Q: What does ML-r2SCAN+rVV10 with HSE06 band edges give for trigonal La2O3 (0001) on a ZnGeAs2 (110) substrate?
A: The VBO (La2O3 relative to ZnGeAs2) is -2.74 eV.

Task: estimate the ML-r2SCAN+rVV10 with HSE06 band edges result for ZnSe (110) on an YCuO2 (11-20) substrate.
Answer: VBO (ZnSe relative to YCuO2) 0.41 eV

Task: estimate the ML-r2SCAN+rVV10 with HSE06 band edges result for SrIn2O4 (100) on an InF3 (0001) substrate.
Answer: VBO (SrIn2O4 relative to InF3) 3.28 eV

Q: What does ML-r2SCAN+rVV10 with HSE06 band edges give for BaSe (100) on a LaTaO4 (001) substrate?
A: The VBO (BaSe relative to LaTaO4) is 2.07 eV.

Task: estimate the ML-r2SCAN+rVV10 with HSE06 band edges result for R-3m RbLaO2(10-14) on F-43m BP(110).
Answer: VBO (RbLaO2 relative to BP) 0.19 eV

Q: What does ML-r2SCAN+rVV10 with HSE06 band edges give for Cmc21 Bi2SiO5(100) on R-3m Ba2NF(10-14)?
A: The VBO (Bi2SiO5 relative to Ba2NF) is -2.11 eV.

Q: What does ML-r2SCAN+rVV10 with HSE06 band edges give for BiOI (001) on a KTaO3 (100) substrate?
A: The VBO (BiOI relative to KTaO3) is -0.91 eV.

Task: estimate the ML-r2SCAN+rVV10 with HSE06 band edges result for CaSO4 (100) on a BaCu2O2 (112) substrate.
Answer: VBO (CaSO4 relative to BaCu2O2) -3.43 eV

Task: estimate the ML-r2SCAN+rVV10 with HSE06 band edges result for WO3 (001) on a SrMg2N2 (10-11) substrate.
Answer: VBO (WO3 relative to SrMg2N2) -1.97 eV

Task: estimate the ML-r2SCAN+rVV10 with HSE06 band edges result for K2S (110) on a MgSc2S4 (110) substrate.
Answer: VBO (K2S relative to MgSc2S4) 0.76 eV

Task: estimate the ML-r2SCAN+rVV10 with HSE06 band edges result for Gd3NbO7 (100) on a Ba2PbO4 (112) substrate (remark: 4f levels left out).
Answer: VBO (Gd3NbO7 relative to Ba2PbO4) -0.17 eV

Task: estimate the ML-r2SCAN+rVV10 with HSE06 band edges result for ZnCr2O4 (100) on a ZnGa2O4 (110) substrate.
Answer: VBO (ZnCr2O4 relative to ZnGa2O4) 0.92 eV

Task: estimate the ML-r2SCAN+rVV10 with HSE06 band edges result for Pm-3m ScF3(110) on C2/m HgCdO2(100).
Answer: VBO (ScF3 relative to HgCdO2) -3.68 eV

Task: estimate the ML-r2SCAN+rVV10 with HSE06 band edges result for MgI2 (0001) on a Si (110) substrate.
Answer: VBO (MgI2 relative to Si) -1.59 eV

Task: estimate the ML-r2SCAN+rVV10 with HSE06 band edges result for Ar (111) on an AgAlTe2 (101) substrate.
Answer: VBO (Ar relative to AgAlTe2) -5.59 eV

Q: What does ML-r2SCAN+rVV10 with HSE06 band edges give for AlN (10-10) on a BaS3 (101) substrate?
A: The VBO (AlN relative to BaS3) is -1.18 eV.

Q: What does ML-r2SCAN+rVV10 with HSE06 band edges give for cubic HfO2 (110) on a Cu2ZnSnS4 (100) substrate?
A: The VBO (HfO2 relative to Cu2ZnSnS4) is -2.21 eV.

Q: What does ML-r2SCAN+rVV10 with HSE06 band edges give for MgBr2 (0001) on an AlSb (100) substrate, fit 2?
A: The VBO (MgBr2 relative to AlSb) is -3.28 eV.

Q: What does ML-r2SCAN+rVV10 with HSE06 band edges give for YTaO4 (001) on a Si3Ge (110) [diamond structure (100)] substrate, fit 2?
A: The VBO (YTaO4 relative to Si3Ge) is -4.44 eV.

Q: What does ML-r2SCAN+rVV10 with HSE06 band edges give for Fm-3m BaSe(100) on I4/mcm TlInSe2(110)?
A: The VBO (BaSe relative to TlInSe2) is -0.62 eV.

Task: estimate the ML-r2SCAN+rVV10 with HSE06 band edges result for K2O (111) on a GaPO4 (0001) substrate.
Answer: VBO (K2O relative to GaPO4) 2.92 eV

Q: What does ML-r2SCAN+rVV10 with HSE06 band edges give for SnF4 (001) on a Cd2GeAs4 (100) substrate?
A: The VBO (SnF4 relative to Cd2GeAs4) is -5.34 eV.

Q: What does ML-r2SCAN+rVV10 with HSE06 band edges give for LiCoO2 (0001) on a GaAs (111)A substrate, fit 2?
A: The VBO (LiCoO2 relative to GaAs) is -2.25 eV.

Task: estimate the ML-r2SCAN+rVV10 with HSE06 band edges result for PtS2 (0001) on a LaBO3 (100) substrate, fit 2.
Answer: VBO (PtS2 relative to LaBO3) 1.22 eV

Q: What does ML-r2SCAN+rVV10 with HSE06 band edges give for YCuS2 (100) on a RbPrSe2 (10-11) substrate (remark: 4f levels left out)?
A: The VBO (YCuS2 relative to RbPrSe2) is -0.09 eV.

Q: What does ML-r2SCAN+rVV10 with HSE06 band edges give for AgBr (111) on a Ca2SnO4 (010) substrate?
A: The VBO (AgBr relative to Ca2SnO4) is 1.30 eV.

Q: What does ML-r2SCAN+rVV10 with HSE06 band edges give for P63/m PrBr3(10-10) on P-4m2 InGaP2(112) [zincblende (110)] (remark: 4f levels left out)?
A: The VBO (PrBr3 relative to InGaP2) is -2.16 eV.

Task: estimate the ML-r2SCAN+rVV10 with HSE06 band edges result for Cu2SiS3 (010) on a Sm2O2Te (103) substrate (remark: 4f levels left out).
Answer: VBO (Cu2SiS3 relative to Sm2O2Te) -0.13 eV

Q: What does ML-r2SCAN+rVV10 with HSE06 band edges give for CsAgO (110) on a Ge (110) substrate?
A: The VBO (CsAgO relative to Ge) is -1.55 eV.

Q: What does ML-r2SCAN+rVV10 with HSE06 band edges give for LaAsTe (001) on a CuInS2 (110) substrate?
A: The VBO (LaAsTe relative to CuInS2) is 0.73 eV.

Q: What does ML-r2SCAN+rVV10 with HSE06 band edges give for P212121 BaGeO3(001) on R-3 CrBr3(0001)?
A: The VBO (BaGeO3 relative to CrBr3) is 0.55 eV.

Task: estimate the ML-r2SCAN+rVV10 with HSE06 band edges result for KMnF3 (110) on a CuGaS2 (110) substrate.
Answer: VBO (KMnF3 relative to CuGaS2) -1.69 eV